These calculated values have been blurred a little, so none is exact

monoclinic HfO2, F_O-Zr_Hf complex / approximate HSE06 / energy released by the reaction F_O(+1) + Zr_Hf(0) → F_O–Zr_Hf(+1) 0.01 eV
wurtzite GaN (space group P63mc), nearest-neighbour pair of the P_N substitutional defect and the Be-on-Ga substitution / approximate HSE06 (remark: Be_Ga–P_N can rearrange into a lower defect) / pair binding energy (Be_Ga(0) + P_N(0) → Be_Ga–P_N(0)) 0.81 eV
4H-SiC, Cl in place of one C atom next to a C vacancy / approximate HSE06 / association energy for Cl_C(+2) + v_C(0) → Cl_C–v_C(+2) 2.34 eV
θ-Al2O3 (space group C2/m), complex of Hf replacing an Al atom and a H_i interstitial / approximate HSE06 / binding energy with the Fermi level at the conduction band's bottom 0.29 eV